amorphous La₀.₈₅Zr₀.₀₉Hf₀.₀₆O₁.₅₇₅
functional: ML-r²SCAN with HSE06's shift
remark: a learned potential made the glass; this method failed a lab check
predicted Tauc gap: 5.00 eV

amorphous Si₀.₆₂Zr₀.₃Ti₀.₀₈O₂
functional: ML-r²SCAN with HSE06's shift
remark: a learned potential made the glass; this method failed a lab check
predicted Tauc gap: 4.95 eV

amorphous Al₀.₅₇Hf₀.₃₆Sc₀.₀₇O₁.₆₈
functional: ML-r²SCAN with HSE06's shift
remark: a learned potential made the glass; this method failed a lab check
predicted Tauc gap: 5.80 eV

amorphous Si₀.₇₅B₀.₂₅OxNy (N/(N+O) = 0.48)
functional: ML-r²SCAN with HSE06's shift
remark: a learned potential made the glass; this method failed a lab check
predicted Tauc gap: 5.09 eV

amorphous Te₀.₈₈W₀.₀₆Zr₀.₀₆O₂.₀₆
functional: ML-r²SCAN with HSE06's shift
remark: a learned potential made the glass; this method failed a lab check
predicted Tauc gap: 3.55 eV

amorphous La₀.₅₄B₀.₂₅Si₀.₂₁O₁.₆₀₅
functional: ML-r²SCAN with HSE06's shift
remark: a learned potential made the glass; this method failed a lab check
predicted Tauc gap: 5.98 eV

amorphous Ga₅₈Sb₄₂
functional: ML-r²SCAN with HSE06's shift
remark: a learned potential made the glass; this method failed a lab check
predicted Tauc gap: 0.48 eV

amorphous La62Hf32Si6 oxynitride with 13% N
functional: ML-r²SCAN with HSE06's shift
remark: a learned potential made the glass; this method failed a lab check
predicted Tauc gap: 3.95 eV

amorphous Ge₁₈Se₄Te₇₈
functional: ML-r²SCAN with HSE06's shift
remark: a learned potential made the glass; this method failed a lab check
predicted Tauc gap: 0.63 eV

amorphous Si55Ba45 oxide
functional: ML-r²SCAN with HSE06's shift
remark: a learned potential made the glass; this method failed a lab check
predicted Tauc gap: 5.92 eV

amorphous Ta52Mo48 oxide
functional: ML-r²SCAN with HSE06's shift
remark: a learned potential made the glass; this method failed a lab check
predicted Tauc gap: 4.06 eV

amorphous Ga21As9Se70
functional: ML-r²SCAN with HSE06's shift
remark: a learned potential made the glass; this method failed a lab check
predicted Tauc gap: 1.43 eV

amorphous Sc62Ta38 oxide
functional: ML-r²SCAN with HSE06's shift
remark: a learned potential made the glass; this method failed a lab check
predicted Tauc gap: 4.96 eV

amorphous As₄₈Ge₁₀S₁₁Te₃₁
functional: ML-r²SCAN with HSE06's shift
remark: a learned potential made the glass; this method failed a lab check
predicted Tauc gap: 0.80 eV

amorphous Ti₀.₅₆Y₀.₂₃Ge₀.₂₁O₁.₈₈₅
functional: ML-r²SCAN with HSE06's shift
remark: a learned potential made the glass; this method failed a lab check
predicted Tauc gap: 4.28 eV

amorphous Ta₀.₅₅La₀.₂₄Zr₀.₁₅Te₀.₀₆O₂.₁₅₅
functional: ML-r²SCAN with HSE06's shift
remark: a learned potential made the glass; this method failed a lab check
predicted Tauc gap: 4.69 eV

amorphous Ta97Ga3 oxide
functional: ML-r²SCAN with HSE06's shift
remark: a learned potential made the glass; this method failed a lab check
predicted Tauc gap: 4.67 eV

amorphous Al64Y24Ca12 oxynitride with 81% N
functional: ML-r²SCAN with HSE06's shift
remark: a learned potential made the glass; this method failed a lab check
predicted Tauc gap: 3.56 eV

amorphous Sn₀.₆Si₀.₂₃In₀.₁₃Zn₀.₀₄O₁.₈₉₅
functional: ML-r²SCAN with HSE06's shift
remark: a learned potential made the glass; this method failed a lab check
predicted Tauc gap: 2.75 eV

amorphous S₉₅Sb₂Zn₃
functional: ML-r²SCAN with HSE06's shift
remark: a learned potential made the glass; this method failed a lab check
predicted Tauc gap: 2.36 eV

amorphous As₉Sb₁₁Se₈₀
functional: ML-r²SCAN with HSE06's shift
remark: a learned potential made the glass; this method failed a lab check
predicted Tauc gap: 1.34 eV

amorphous As₆Se₇₇Si₁₇
functional: ML-r²SCAN with HSE06's shift
remark: a learned potential made the glass; this method failed a lab check
predicted Tauc gap: 1.78 eV

amorphous Ta92Mg8 oxide
functional: ML-r²SCAN with HSE06's shift
remark: a learned potential made the glass; this method failed a lab check
predicted Tauc gap: 4.67 eV

amorphous In₀.₆₁Sr₀.₂₁Si₀.₁₃Hf₀.₀₅O₁.₄₈₅
functional: ML-r²SCAN with HSE06's shift
remark: a learned potential made the glass; this method failed a lab check
predicted Tauc gap: 2.99 eV

amorphous Si₀.₆₈B₀.₁₈P₀.₁₄O₁.₉₈
functional: ML-r²SCAN with HSE06's shift
remark: a learned potential made the glass; this method failed a lab check
predicted Tauc gap: 7.99 eV

amorphous W21Zn18Se61
functional: ML-r²SCAN with HSE06's shift
remark: a learned potential made the glass; this method failed a lab check
predicted Tauc gap: 1.81 eV

amorphous Si₀.₇₆Ca₀.₁₄Al₀.₁OxNy (N/(N+O) = 0.5)
functional: ML-r²SCAN with HSE06's shift
remark: a learned potential made the glass; this method failed a lab check
predicted Tauc gap: 5.13 eV

amorphous W₀.₄₃Bi₀.₄₁Te₀.₁₆O₂.₂₂₅
functional: ML-r²SCAN with HSE06's shift
remark: a learned potential made the glass; this method failed a lab check
predicted Tauc gap: 3.73 eV

amorphous S₄₅Sb₂₈Te₂₇
functional: ML-r²SCAN with HSE06's shift
remark: a learned potential made the glass; this method failed a lab check
predicted Tauc gap: 0.97 eV

amorphous As₃₀S₁₄Te₅₆
functional: ML-r²SCAN with HSE06's shift
remark: a learned potential made the glass; this method failed a lab check
predicted Tauc gap: 0.74 eV

amorphous Ti60Bi20Nb20 oxide
functional: ML-r²SCAN with HSE06's shift
remark: a learned potential made the glass; this method failed a lab check
predicted Tauc gap: 3.82 eV

amorphous Sb₂₈Se₅₀Te₂₂
functional: ML-r²SCAN with HSE06's shift
remark: a learned potential made the glass; this method failed a lab check
predicted Tauc gap: 0.92 eV